A fitted model's guesses for materials that may not exist.

trigonal Bi$_{2}$BaO$_{6}$ in P$\bar{3}$1m, substitutional Tm on the Ba site / ML-DD-RSH-CAM (remark: further charges may be stable; 4f levels left out) / donor level (+1/0) above E$_{v}$: 4.0 eV
Hf$_{16.8}$Ge$_{8.8}$Mg$_{8.4}$In$_{2.6}$O$_{63.4}$ glass / ML-DFT-r2SCAN (remark: a learned potential made the glass) / zero-frequency dielectric constant: 14